Task: estimate the ML-r²SCAN result for tetragonal PtOsZr2Sb2 (space group P-4m2, #115).
Answer: ρ_calc 10.5 g/cm^3

Task: estimate the ML-r²SCAN result for monoclinic Co2Cd4Ho6O17 (space group C2/m, #12).
Answer: ρ_calc 8.21 g/cm^3

Task: estimate the ML-r2SCAN+U result for Ca2V3C6O24 (space group C2/c).
Answer: ρ_calc 2.63 g/cm^3

Task: estimate the ML-r2SCAN+rVV10 result for monoclinic PbCa5Br12 (space group C2/m, #12).
Answer: ρ_calc 3.81 g/cm^3